Machine-learning estimates, not calculations

We ran estimated r²SCAN+rVV10 on NbAs (001) on ZnSe$_2$ (110) (remark: this method failed a lab check: work of separation) and found that its interfacial work of separation is 2.89 J m⁻². We ran estimated r²SCAN+rVV10 on NbGa$_3$ (101) on Ru (10$\bar{1}$1) and found that its interfacial work of separation is 4.58 J m⁻². When Cmcm HfGe2(001) on Pm-3m HoHg(110) is calculated with estimated r²SCAN+rVV10, the interfacial work of separation is 2.26 J m⁻². We ran estimated r²SCAN+rVV10 on ThTe (110) on Mg$_3$Nb$_6$O$_{11}$ (11$\bar{2}$0) (remark: this method failed a lab check: work of separation) and found that its interfacial work of separation is 2.04 J m⁻². When Pt (111) on MgAl$_2$O$_4$ (111) is calculated with estimated r²SCAN+rVV10 (remark: this method failed a lab check: work of separation), the interfacial work of separation is 2.37 J m⁻². When FeNi$_3$ (111) on YB$_2$ (10$\bar{1}$1) is calculated with estimated r²SCAN+rVV10, the interfacial work of separation is 3.14 J m⁻². When Al(111) on LaScO3(001) (orthorhombic perovskite structure) is calculated with estimated r²SCAN+rVV10 (remark: this method failed a lab check: a work of adhesion's change between two substrates), the interfacial work of separation is 1.28 J m⁻². We ran estimated r²SCAN+rVV10 on LaPd$_3$ (100) on Mn$_5$Ge$_3$ (10$\bar{1}$0) and found that its interfacial work of separation is 3.06 J m⁻². We ran estimated r²SCAN+rVV10 on Ru$_4$Si$_3$ (001) on body-centered cubic W (111) and found that its interfacial work of separation is 5.34 J m⁻². We ran estimated r²SCAN+rVV10 on IrGe (011) on NbRuSb (110) (remark: this method failed a lab check: work of separation) and found that its interfacial work of separation is 2.78 J m⁻². We ran estimated r²SCAN+rVV10 on MgAu (111) on SrSi$_6$N$_8$ (010) (remark: this method failed a lab check: work of separation) and found that its interfacial work of separation is 1.57 J m⁻². We ran estimated r²SCAN+rVV10 on I-4 ZnIn2Se4(001) on Fm-3m PbS(100) and found that its interfacial work of separation is 0.79 J m⁻². When the La (111)/ZnO (11$\bar{2}$0) (wurtzite type) interface is calculated with estimated r²SCAN+rVV10 (remark: this method failed a lab check: a work of adhesion's change between two substrates), the interfacial work of separation is 2.28 J m⁻². We ran estimated r²SCAN+rVV10 on HfSiS (001) on Co$_2$FeAl (111) and found that its interfacial work of separation is 1.8 J m⁻². We ran estimated r²SCAN+rVV10 on P-3m1 BaMg2As2(0001) on R3m BaTiO3(11-20) and found that its interfacial work of separation is 0.97 J m⁻². We ran estimated r²SCAN+rVV10 on Nb$_5$Ge$_3$ (211) on Cu (110) and found that its interfacial work of separation is 3.41 J m⁻².